Estimated by a model fitted to DFT

| Formula | Space group | System | Theory | Remark | Result |
|---|---|---|---|---|---|
| rutile (TiO2) | - | defect pair of a Sc atom occupying a Ti lattice site and an Al atom occupying a Ti lattice site | surrogate HSE06 hybrid DFT | shallow levels aren't counted | charge-state transition level (0/+) referenced to the VBM 0.36 eV |
| wurtzite AlN | P63mc | I on N's site next to interstitial Al | surrogate HSE06 hybrid DFT | shallow levels aren't counted | charge-state transition level (−/0) referenced to the VBM 5.1 eV |
| ZnTe | F-43m | Al on Zn's site next to interstitial Li | ML-estimated HSE06 hybrid DFT | shallow levels aren't counted | charge-state transition level (0/2+) referenced to the VBM 2.17 eV |
| diamond cubic Si | Fd-3m | In on Si's site next to interstitial Mn | ML-predicted HSE06 hybrid DFT | shallow levels aren't counted | charge-state transition level (0/+) referenced to the VBM 0.84 eV |
| monoclinic HfO2 | P21/c | Ag on Hf's site next to interstitial Ni | ML-predicted HSE06 hybrid DFT | shallow levels aren't counted | charge-state transition level (0/+) referenced to the VBM 1.18 eV |
| zinc oxide ZnO | - | defect pair of interstitial Cl and an As atom occupying an O lattice site | ML-HSE06 hybrid DFT | shallow levels aren't counted | charge-state transition level (+/2+) referenced to the VBM 0.52 eV |
| HfZrO4 | Pc | vacancy of Hf next to interstitial O, an ordered alloy | estimated HSE06 hybrid DFT | shallow levels aren't counted | charge-state transition level (2−/−) referenced to the VBM 1.83 eV |
| hexagonal BN | - | defect pair of a Mg atom occupying a B lattice site and a C atom occupying a N lattice site | estimated HSE06 hybrid DFT | shallow levels aren't counted | charge-state transition level (+/2+) referenced to the VBM 0.45 eV |
| cubic Y2O3 | - | defect pair of interstitial K and a K atom occupying an Y lattice site | estimated HSE06 hybrid DFT | shallow levels aren't counted | charge-state transition level (+/2+) referenced to the VBM 0.18 eV |
| zircon-type HfSiO4 | - | defect pair of the Si vacancy and a Be atom occupying a Si lattice site | surrogate HSE06 hybrid DFT | shallow levels aren't counted | charge-state transition level (3−/2−) referenced to the VBM 2.93 eV |
| 2H-MoS2 | #194 | defect pair of a Re atom occupying a Mo lattice site and a Ga atom occupying a Mo lattice site | surrogate HSE06 hybrid DFT | shallow levels aren't counted | charge-state transition level (2−/−) referenced to the VBM 0.89 eV |
| 4H-SiC | - | defect pair of a Ca atom occupying a C lattice site and an Al atom occupying a C lattice site | ML-predicted HSE06 hybrid DFT | shallow levels aren't counted | charge-state transition level (+/2+) referenced to the VBM 0.67 eV |
| gallium arsenide GaAs | - | defect pair of a Se atom occupying an As lattice site and an O atom occupying an As lattice site | ML-estimated HSE06 hybrid DFT | shallow levels aren't counted | charge-state transition level (0/2+) referenced to the VBM 0.54 eV |
| CuAu-I ordered InGaAs2 | #115 | defect pair of a Mn atom occupying a Ga lattice site and a Li atom occupying a Ga lattice site, chemically ordered alloy | ML-estimated HSE06 hybrid DFT | shallow levels aren't counted | charge-state transition level (−/0) referenced to the VBM 0.11 eV |
| monoclinic ZrO2 | - | defect pair of a Re atom occupying a Zr lattice site and a Mg atom occupying a Zr lattice site | ML-estimated HSE06 hybrid DFT | shallow levels aren't counted | charge-state transition level (0/+) referenced to the VBM 2.6 eV |
| bixbyite In2O3 | #206 | defect pair of a Mo atom occupying an In lattice site and a B atom occupying an In lattice site | surrogate HSE06 hybrid DFT | shallow levels aren't counted | charge-state transition level (2+/3+) referenced to the VBM 1.78 eV |
| rutile SnO2 | #136 | defect pair of interstitial Cu and a N atom occupying an O lattice site | estimated HSE06 hybrid DFT | shallow levels aren't counted | charge-state transition level (0/+) referenced to the VBM 2.06 eV |
| alpha-Al2O3 | #167 | defect pair of a Sn atom occupying an Al lattice site and a Cu atom occupying an Al lattice site | estimated HSE06 hybrid DFT | shallow levels aren't counted | charge-state transition level (−/0) referenced to the VBM 3.41 eV |
| Ge | - | defect pair of interstitial F and substitutional B | ML-estimated HSE06 hybrid DFT | shallow levels aren't counted | charge-state transition level (2−/0) referenced to the VBM 0.58 eV |
| C | Fd-3m | Be on C's site next to interstitial Li | ML-predicted HSE06 hybrid DFT | shallow levels aren't counted | charge-state transition level (0/+) referenced to the VBM 0.37 eV |
| alpha-quartz SiO2 | - | defect pair of interstitial Li and interstitial F | ML-HSE06 hybrid DFT | shallow levels aren't counted | charge-state transition level (2−/0) referenced to the VBM 7.61 eV |
| zinc-blende SiGe | - | defect pair of interstitial Mn and a B atom occupying a Ge lattice site, chemically ordered alloy | ML-HSE06 hybrid DFT | shallow levels aren't counted | charge-state transition level (0/+) referenced to the VBM 0.54 eV |
| indium gallium zinc oxide InGaZnO4 | #10 | defect pair of a Sr atom occupying an In lattice site and a Hf atom occupying an In lattice site, chemically ordered alloy | estimated HSE06 hybrid DFT | shallow levels aren't counted | charge-state transition level (0/+) referenced to the VBM 0.2 eV |
| zinc-blende GaP | F-43m | vacancy of P next to a vacancy of P | estimated HSE06 hybrid DFT | shallow levels aren't counted | charge-state transition level (2−/0) referenced to the VBM 1.38 eV |